Surrogate-model predictions

Formula & Space group & System & Functional & Pair binding energy (> 0 is attractive) for V$_{\mathrm{Hf}}^{4-}$ + Cr$_{\mathrm{i}}^{3+}$ → (V$_{\mathrm{Hf}}$–Cr$_{\mathrm{i}}$)$^{-}$ [eV] \\
\hline
monoclinic HfO2 & P21/c & vacancy of Hf next to interstitial Cr & estimated DFT-HSE06 & 5.46 \\